ML-r2SCAN+rVV10 gives Cmcm TiSi2(010) on R-3m KSmS2(0001) (remark: this method failed a lab check) a work of separation of 0.30 J/m².

ML-r2SCAN+rVV10 predicts that non-crystalline B26.6Ti7.3Hf2.3Zn2.3O61.5 (remark: a learned potential made the glass) has a density of 3.02 g/cm³.

ML-r2SCAN with HSE06's shift predicts that non-crystalline Al35.9Y3.9Sr3.5O43.7N13 (remark: a learned potential made the glass; this method failed a lab check) has a predicted Tauc gap of 4.62 eV.

ML-r2SCAN+rVV10 gives the Sc2Se (0001) surface [P-3m1, No. 164] a surface energy of 1.16 J/m².

ML-r2SCAN with HSE06 band edges gives Al vacancy in Ba2AlNbO6 [P-3m1] (in the growth that favours it most) (remark: further charges may be stable) a formation energy with Fermi level in mid gap of 1.16 eV.

ML-r2SCAN+rVV10 with HSE06 band edges predicts that rhombohedral MoS2(0001) on top of cubic DyNiSb(100) (remark: 4f levels left out) has a valence offset (film less substrate) of -0.80 eV.

ML-HSE06 on a learned potential's paths predicts that migration of the B interstitial in LaY3(BO3)4 [R32, No. 155] (ion charge: 2, path: the easiest) has a migration barrier of 0.80 eV.

ML-r2SCAN+rVV10 predicts that a film of cubic Rb3AuO(110) on cubic YP(100) (remark: this method failed a lab check) has a work of separation of 0.43 J/m².

ML-r2SCAN+rVV10 with HSE06 band edges predicts that F-43m BeSe(110) on Fm-3m BaO(100) has a valence offset (film less substrate) of -1.92 eV.

ML-HSE06 hybrid DFT gives Ce(HCO2)3 [R3m] an electronic permittivity of 2.78.

ML-RPBE predicts that the (111) surface of RbNa2AsS4 [I-42m] has an adsorption energy of OH by RPBE of 0.84 eV.

ML-r2SCAN+rVV10 with HSE06 band edges gives an orthorhombic FeAl3Si2(100) contact to cubic SrO(100) (remark: this method failed a lab check) an electron barrier of 0.81 eV.